ML-r²SCAN+rVV10 gives monolayer GaTe on graphite an energy per unit area to separate the interface into unrelaxed slabs of 0.26 J/m2.

ML-r²SCAN+rVV10 gives the TaC (100)/ML MoSi$_2$N$_4$ contact an energy per unit area to separate the interface into unrelaxed slabs of 0.48 J/m2.

ML-r²SCAN+rVV10 predicts that the Al (110)/ML SnO contact has an energy per unit area to separate the interface into unrelaxed slabs of 0.63 J/m2.

ML-r²SCAN+rVV10 predicts that the Zn (10$\bar{1}$0)/ML PtS$_2$ contact has an energy per unit area to separate the interface into unrelaxed slabs of 0.51 J/m2.

ML-r²SCAN+rVV10 predicts that the 1T-TaSe$_2$/ML BiOI contact has an energy per unit area to separate the interface into unrelaxed slabs of 0.24 J/m2.

ML-r²SCAN+rVV10 predicts that monolayer InSe on Ti(11-20) has an energy per unit area to separate the interface into unrelaxed slabs of 5.72 J/m2.

ML-r²SCAN+rVV10 gives the Mg (10$\bar{1}$0)/ML PdS$_2$ contact an energy per unit area to separate the interface into unrelaxed slabs of 1.87 J/m2.

ML-r²SCAN+rVV10 gives the Ag (111)/ML PtS$_2$ contact an energy per unit area to separate the interface into unrelaxed slabs of 0.89 J/m2.

ML-r²SCAN+rVV10 gives the Bi (0001)/ML GaSe contact an energy per unit area to separate the interface into unrelaxed slabs of 0.23 J/m2.

ML-r²SCAN+rVV10 predicts that monolayer BiOBr on ZrSiTe has an energy per unit area to separate the interface into unrelaxed slabs of 0.21 J/m2.

ML-r²SCAN+rVV10 predicts that the Cd (10$\bar{1}$0)/ML phosphorene contact has an energy per unit area to separate the interface into unrelaxed slabs of 0.51 J/m2.

ML-r²SCAN+rVV10 predicts that the Tl (0001)/ML HfS$_2$ contact has an energy per unit area to separate the interface into unrelaxed slabs of 0.56 J/m2.